formula  symmetry  system  functional  defect formation energy [eV]
YTiSi  P4/nmm  neutral Y vacancy, Y-rich  ML-r2SCAN  3.63
Sr₄As₂Se  I-42d, #122  neutral Se vacancy, μ_Se at the Se-rich limit  ML-r2SCAN  5.04
WZnSc₂CaO₈  C2, #5  neutral Ca vacancy, μ_Ca at the Ca-rich limit  ML-r2SCAN  9.92
titanium monosilicide  P2₁3, #198  neutral Ti vacancy, μ_Ti at the Ti-rich limit  ML-r2SCAN  3.28
BiK₃S₃  P2₁3, #198  neutral S vacancy, μ_S at the S-rich limit  ML-r2SCAN  2.42
GaIn₄Mg  C2/m, #12  neutral In vacancy, μ_In at the In-rich limit  ML-r2SCAN  0.25
WNi₂ZnO₆  R3, #146  neutral O vacancy, μ_O at the O-rich limit  ML-r2SCAN  4.60
SnHgAg₂S₄  I-42m, #121  neutral S vacancy, μ_S at the S-rich limit  ML-r2SCAN+rVV10  1.42
Ce2PuO4Te  P4/mmm  neutral Te vacancy, Te-rich  ML-r2SCAN+U  2.57
Pt₃Sc₂BaO₁₀  P2₁/m, #11  neutral Ba vacancy, μ_Ba at the Ba-rich limit  ML-r2SCAN  8.49
Zr₇Y₂₆Ce₃N₃₆  I4/mcm, #140  neutral N vacancy, μ_N at the N-rich limit  ML-r2SCAN  3.49
Al₂Cr₃N  P4₁32, #213  neutral Al vacancy, μ_Al at the Al-rich limit  ML-r2SCAN  1.51
CuAgF₃  P-1, #2  neutral Ag vacancy, μ_Ag at the Ag-rich limit  ML-r2SCAN  0.87
Cd₄Te₃Se  R3m, #160  neutral Cd vacancy, μ_Cd at the Cd-rich limit  ML-r2SCAN+rVV10  2.63
CaGeSb  P-3m1, #164  neutral Ca vacancy, μ_Ca at the Ca-rich limit  ML-r2SCAN+rVV10  3.29
CuIr₆Ru  P4/mmm, #123  neutral Cu vacancy, μ_Cu at the Cu-rich limit  ML-r2SCAN  1.48
Sn₂ThN  Cmcm, #63  neutral N vacancy, μ_N at the N-rich limit  ML-r2SCAN  2.92
InScSe₂  R-3m, #166  neutral Se vacancy, μ_Se at the Se-rich limit  ML-r2SCAN+rVV10  3.67
Ni₂MgBiO₆  R3, #146  neutral O vacancy, μ_O at the O-rich limit  ML-r2SCAN+U  1.72
CoHf2Ta3O12  Cmmm  neutral O vacancy, O-rich  ML-r2SCAN  5.87
Mg₃PN  I4/mcm, #140  neutral N vacancy, μ_N at the N-rich limit  ML-r2SCAN  4.44
Ga₂Ba₃Ge₄  Fd-3m, #227  neutral Ga vacancy, μ_Ga at the Ga-rich limit  ML-r2SCAN  1.21
LaNaTeSe  R3m, #160  neutral Se vacancy, μ_Se at the Se-rich limit  ML-r2SCAN+rVV10  4.99
Cr₆C  P4/mmm, #123  neutral C vacancy, μ_C at the C-rich limit  ML-r2SCAN  1.32